Estimated by a model fitted to DFT

crystal  space group  case  theory  remark  +1/0 charge-state transition energy above the VBM [eV]
monoclinic HfO2  P21/c  first-neighbour pair formed by one F atom in an interstitial position and La substituting for Hf  ML-predicted HSE06  shallow levels aren't counted  0.41